Estimates, from a fitted model

For each compound: ML-estimated C11 [GPa]; ML-estimated thermal conductivity [W/(m K)]; ML-estimated linear thermal expansion coefficient [10⁻⁶/K]; ML-estimated volume per atom [Å^3]
In0.95Sn0.05 | 51 37 27.5 26.4
HfTi2B14 | 506 34 6.5 8.34
Mn3Al1.92Ga0.08Si3O12 | 310 3.8 6.3 9.78
Mo3Sb5.8Te1.2 (#229) | 180 3.8 11.0 22.5
F2 (#194) | 6.7 2.5 43.2 15.11
Tl0.75Hg0.25 (#229) | 41 30 32.9 27.2
La3Sn15Co2 | 100 12 15.9 25.1
Hf4N3 | 440 17 6.8 13.15